A fitted model's guesses for materials that may not exist.

Calculations on ErPt₃ on top of AlN(0001̄) with ML-r2SCAN with HSE06 band edges (remark: this method failed a lab check; 4f levels left out) yield an electron barrier of 3.08 eV. Calculations on Gd₃Si₅ on top of Ge(111) with ML-r2SCAN with HSE06 band edges (remark: this method failed a lab check; 4f levels left out) yield an electron barrier of 0.29 eV. With ML-r2SCAN with HSE06 band edges, we obtain for Y3Ge5 on 3C-SiC(001) (remark: this method failed a lab check) an electron barrier of 0.31 eV. With ML-r2SCAN with HSE06 band edges, we obtain for LaZn₅ on top of In₂AsP(110) (remark: this method failed a lab check) an electron barrier of -0.21 eV. Calculations on Zr₃Ga₂ on top of GaAs(110) with ML-r2SCAN with HSE06 band edges (remark: this method failed a lab check) yield an electron barrier of 0.48 eV. Calculations on Y₅Si₃ on top of ZnSe(001) with ML-r2SCAN with HSE06 band edges (remark: this method failed a lab check) yield an electron barrier of 0.46 eV. Calculations on Au₃In on top of GaN(0001̄) with ML-r2SCAN with HSE06 band edges (remark: this method failed a lab check) yield an electron barrier of 1.98 eV. With ML-r2SCAN with HSE06 band edges, we obtain for YSn₃ on top of diamond(001) (remark: this method failed a lab check) an electron barrier of 4.45 eV. Calculations on ZrGe on top of GaN(0001̄) with ML-r2SCAN with HSE06 band edges (remark: this method failed a lab check) yield an electron barrier of 0.50 eV. With ML-r2SCAN with HSE06 band edges, we obtain for NbPd3 on SiGe(110) (remark: this method failed a lab check) an electron barrier of 0.70 eV. With ML-r2SCAN with HSE06 band edges, we obtain for Zr2Ag on Si(001), with segregated Ca (remark: this method failed a lab check) an electron barrier of 0.21 eV. Calculations on YPt₃ on top of GaN(0001) with ML-r2SCAN with HSE06 band edges (remark: this method failed a lab check) yield an electron barrier of 1.39 eV.